Machine-learning estimates, not calculations

crystal & space group & system & method & remark & result \\
\hline
α-quartz SiO2 & P3221 & As on O's site next to Hf on Si's site & surrogate HSE06 & shallow levels aren't counted & (+2/+1) double donor level below the conduction band 6.19 eV \\
α-alumina & - & complex formed by an interstitial Cu atom and an interstitial Cu atom ($\mathrm{Cu_{i}}$–$\mathrm{Cu_{i}}$) & ML-estimated HSE06 & shallow levels aren't counted & (+3/+2) triple donor level below the conduction band 5.7 eV \\